Estimates from a network trained on simulations for possibly hypothetical materials:

When Ca2ZnO3 [Cmc21] is calculated with ML-DFT (r2SCAN) (remark: without LO-TO splitting), the top optical phonon is 548 cm-1.

When In4BiTe3 [Pm-3m] is calculated with ML-DFT (r2SCAN), the phonon-limited resistivity at 300 K is 25.4 μΩ cm.

When CaCu2F9 [P321] is calculated with ML-r2SCAN0, the energy of formation is -2.12 eV/atom.

We ran ML-hybrid DFT (HSE06) on a missing Se atom (v_Se) in NaSbSe2 [R-3m] (remark: further charges may be stable) and found that its transition level above valence band (+1/0) is 0.84 eV.

When an amorphous Y0.9Pb0.1O1.45/gallium nitride stack is calculated with ML-r2SCAN with hybrid band edges (remark: a learned potential made the glass; this method failed a lab check), the electron barrier is 1.04 eV.

We ran ML-DFT (r2SCAN) on ZrGe2O6(130) [C2/c] (from the bulk band edges) and found that its ionization energy is 8.53 eV.

We ran ML-DFT (r2SCAN) on SrPt2AlGe [P4/nmm] and found that its plasma frequency is 4.76 eV.

When non-crystalline Sn0.54P0.36B0.1O2.13 is calculated with ML-r2SCAN+rVV10 (remark: a learned potential made the glass), the density is 4.55 g/cm³.

When Ba2YMn3S7 [P-4m2] is calculated with ML-r2SCAN, quasi-harmonic to first order, the mean linear thermal expansion at 300 K by r2SCAN is 14.1 10⁻⁶/K.

When monolayer SnS2 on Cu(111) is calculated with ML-r2SCAN+rVV10 with HSE06 band edges (remark: this method failed a lab check), the electron barrier is 0.25 eV.

When NiGaBO4 [Cmcm] is calculated with ML-r2SCAN+U, the mean electron mass is 0.45 m_e.

When the P-3m1 magnesium chloride (0001)/I-42d copper indium diselenide (110) interface, lattice match 2 is calculated with ML-r2SCAN+rVV10 (remark: this method failed a lab check), the work of separation is 0.16 J/m².

We ran ML-r2SCAN with HSE06's shift on non-crystalline Al0.6Ta0.25Y0.15O1.75 (remark: a learned potential made the glass; this method failed a lab check) and found that its estimated Tauc gap is 5.11 eV.

We ran ML-r2SCAN+rVV10 on the R-3m Ca2PI(0001)/P3_121 tellurium(10-10) interface (remark: this method failed a lab check) and found that its work of separation is 0.16 J/m².

We ran ML-DFT (r2SCAN) on Cs2SrTaO3F3 [P-1] and found that its estimated band gap is 4.93 eV.

When SmZrSn [I4/mmm] is calculated with ML-r2SCAN+rVV10, the plasma frequency is 2.80 eV.